Surrogate-model predictions

| Compound | Symmetry | Case | Theory | Remark | Result |
|---|---|---|---|---|---|
| monoclinic ZrO2 | - | Ag at a Zr site next to C in place of one O atom | ML-predicted HSE06 | - | pair binding energy (Ag_Zr(-3) + C_O(+2) → Ag_Zr–C_O(-1)) 2.59 eV |
| TiO2 | - | +1 state of Ga in interstitial configuration, anatase | estimated r2SCAN | - | migration energy 0.96 eV |
| silicon | - | V_Si-N_i complex | ML-predicted HSE06 | - | binding energy of the 0 complex 2.83 eV |
| HfZrO4 | Pc | complex of Be substituting for Zr and the Mg-on-Zr substitution at nearest-neighbour separation, an ordered alloy | surrogate HSE06 | shallow levels aren't counted | (-1/-2) level measured from the valence band maximum 1.53 eV |